- junction between InAs1−xPx (x = 0.875) and Si0.09375Ge0.78125Sn0.125, coherently strained to (001)-oriented In0.5625Ga0.4375As: ML-HSE06 + spin-orbit coupling (remark: this method failed a lab check) band offset VBM(InAs0.125P0.875) − VBM(Si0.09375Ge0.78125Sn0.125) -0.93 eV
- junction between InxGa1−xAs (x = 0.5) and Al0.5Ga0.5As0.625Sb0.375, coherently strained to (110)-oriented InP: ML-HSE06 + spin-orbit coupling (remark: this method failed a lab check) band offset VBM(In0.5Ga0.5As) − VBM(Al0.5Ga0.5As0.625Sb0.375) -0.13 eV
- junction between GaN and In0.125Al0.375Ga0.5N, coherently strained to (0001)-oriented Al0.1875Ga0.8125N: ML-HSE06 + spin-orbit coupling (remark: this method failed a lab check) band offset VBM(GaN) − VBM(In0.125Al0.375Ga0.5N) 0.10 eV
- junction between GaAs1−xSbx (x = 0.3125) and In0.25Al0.75As0.125P0.875, coherently strained to (110)-oriented InP: ML-HSE06 + spin-orbit coupling (remark: this method failed a lab check) band offset VBM(GaAs0.6875Sb0.3125) − VBM(In0.25Al0.75As0.125P0.875) 0.89 eV
- junction between InxGa1−xAs (x = 0.8125) and In0.25Al0.1875Ga0.5625Sb, coherently strained to (110)-oriented Ge0.9Sn0.1: ML-HSE06 + spin-orbit coupling (remark: this method failed a lab check) band offset VBM(In0.8125Ga0.1875As) − VBM(In0.25Al0.1875Ga0.5625Sb) -0.82 eV
- junction between InxAl1−xAs (x = 0.5625) and In0.625Ga0.375As0.875Sb0.125, coherently strained to (001)-oriented GaSb: ML-HSE06 + spin-orbit coupling (remark: this method failed a lab check) band offset VBM(In0.5625Al0.4375As) − VBM(In0.625Ga0.375As0.875Sb0.125) -0.29 eV
- junction between MgSe1−xTex (x = 0.3125) and In0.25Ga0.75As0.625Sb0.375, coherently strained to (110)-oriented GaSb: ML-HSE06 + spin-orbit coupling (remark: this method failed a lab check) band offset VBM(MgSe0.6875Te0.3125) − VBM(In0.25Ga0.75As0.625Sb0.375) -1.65 eV
- junction between In0.5625Al0.3125Ga0.125As and In0.125Al0.6875Ga0.1875As0.6875Sb0.3125, coherently strained to (001)-oriented InP: ML-HSE06 + spin-orbit coupling (remark: this method failed a lab check) band offset VBM(In0.5625Al0.3125Ga0.125As) − VBM(In0.125Al0.6875Ga0.1875As0.6875Sb0.3125) -0.16 eV
- junction between InAs1−xPx (x = 0.375) and InxAl1−xAs (x = 0.8125), coherently strained to (001)-oriented GaSb: ML-HSE06 + spin-orbit coupling (remark: this method failed a lab check) band offset VBM(InAs0.625P0.375) − VBM(In0.8125Al0.1875As) -0.04 eV
- junction between AlAs1−xPx (x = 0.8125) and AlP, coherently strained to (110)-oriented GaP0.9375Sb0.0625: ML-HSE06 + spin-orbit coupling (remark: this method failed a lab check) band offset VBM(AlAs0.1875P0.8125) − VBM(AlP) 0.15 eV
- junction between AlAs1−xSbx (x = 0.125) and In0.5Ga0.5As0.875Sb0.125, coherently strained to (001)-oriented GaSb: ML-HSE06 + spin-orbit coupling (remark: this method failed a lab check) band offset VBM(AlAs0.875Sb0.125) − VBM(In0.5Ga0.5As0.875Sb0.125) -0.32 eV
- junction between AlxGa1−xP (x = 0.375) and AlxGa1−xP (x = 0.25), coherently strained to (001)-oriented Al0.375Ga0.625P: ML-HSE06 + spin-orbit coupling (remark: this method failed a lab check) band offset VBM(Al0.375Ga0.625P) − VBM(Al0.25Ga0.75P) -0.07 eV
- junction between InxGa1−xAs (x = 0.0625) and In0.3125Al0.6875As0.375P0.625, coherently strained to (001)-oriented Al0.1875Ga0.8125P: ML-HSE06 + spin-orbit coupling (remark: this method failed a lab check) band offset VBM(In0.0625Ga0.9375As) − VBM(In0.3125Al0.6875As0.375P0.625) 0.69 eV
- junction between In0.8125Al0.1875As0.5625P0.4375 and MgSe, coherently strained to (110)-oriented Ge: ML-HSE06 + spin-orbit coupling (remark: this method failed a lab check) band offset VBM(In0.8125Al0.1875As0.5625P0.4375) − VBM(MgSe) 1.76 eV
- ZnTe/Hg0.625Cd0.375Se on InAs(001): ML-HSE06 + spin-orbit coupling (remark: this method failed a lab check) band offset VBM(ZnTe) − VBM(Hg0.625Cd0.375Se) 0.33 eV
- junction between Si1−xGex (x = 0.78125) and Si1−xGex (x = 0.5), coherently strained to (001)-oriented Si: ML-HSE06 + spin-orbit coupling (remark: this method failed a lab check) band offset VBM(Si0.21875Ge0.78125) − VBM(Si0.5Ge0.5) 0.30 eV